According to ML-r²SCAN, the (100) surface plane of monoclinic BaCo4Pt2 (space group C2/m, monoclinic) has an electron work function of 2.31 eV.